Calculated results with some random noise added

formula	system	theory	remark	result
monoclinic HfO2	single F interstitial and the Nb_Hf substitutional defect on neighbouring sites	approximate HSE06	Nb_Hf–F_i can rearrange into a lower defect	ε(-1/-2) above the valence band maximum 4.84 eV
monoclinic ZrO2	N on O's site next to Si on Zr's site	approximate HSE06	N_O–Si_Zr(+5) can rearrange into a lower defect; N_O–Si_Zr(+5) may not be converged; N_O–Si_Zr(+4) has rearranged away from the named sites	location of ε(+5/+4) above the valence band edge 0.4 eV
Hf0.5Zr0.5O2 in hafnia's polar orthorhombic form, with Hf and Zr in alternate (001) planes	nearest-neighbour configuration of Ta occupying one Hf site and a vacancy left by a missing Zr atom	approximate HSE06	some electrons of Ta_Hf–v_Zr(-7) may be the host's own; Ta_Hf–v_Zr(-7) may not be converged; Ta_Hf–v_Zr can rearrange into a lower defect	energy of the -4/-7 transition above the valence band top 6.05 eV
w-AlN	first-neighbour pair formed by substitutional Si on the Al site and Ti on the Al sublattice	approximate HSE06	-	transition level above valence band (+2/+1) 2.57 eV